Approximate values from a learned model for real and hypothetical materials (not first-principles results)

We ran ML-HSE06 + SOC on Hg0.125Mg0.875Se/MgSe on Hg0.25Mg0.75Se(001) (remark: this method failed a lab check) and found that its ΔEv (first layer relative to the second layer) is 0.27 eV.

When the Si0.59375Ge0.28125Sn0.125/Ge heterojunction on a (001) Si0.15625Ge0.84375 substrate is calculated with ML-HSE06 + SOC (remark: this method failed a lab check), the ΔEv (first layer relative to the second layer) is -0.31 eV.